tetragonal cadmium germanium arsenide (CdGeAs2) (I-42d), interstitial H atom (H_i) by an ML model of the study of a defect (r2SCAN, against HSE06's band edges) (remark: further charges may be stable) -> defect's formation energy in mid-gap, under the growth that favours it 1.3 eV
PdSb2 in contact with β-Ga2O3(001) by ML-r2SCAN -> interface energy 1.6 J/m²
orthorhombic KPbBi (Imm2), (011) surface by ML-LDA -> work function 3.1 eV
interface of Ag0.5K0.5TaO3 with LaY0.25Al0.75O3, strained to SrSn0.25Ti0.75O3 (001) by an ML model of a dielectric-dependent hybrid + SOC (remark: this method failed a lab check) -> electron barrier from the first layer into the second 2.5 eV
tetragonal TiInAgSe2O10 (I-4) by ML-r2SCAN -> static dielectric constant 18
RbCuCl3 (Pnma), (100) surface by ML-r2SCAN+rVV10 -> ionization energy 6.6 eV
CaTiGe2O6 (P42/m) by ML-r2SCAN -> electronic permittivity 4.3
amorphous Ge20Al23As8Te37Se12 by an ML model of a learned potential -> density 4.7 g/cm³